ML-r2SCAN predicts that Y₂SnSe₄ in Cmc2₁ has an electronic permittivity of 9.0.
ML-r2SCAN gives Na₄OsN₃ in Cc an electronic permittivity by r2SCAN of 4.93.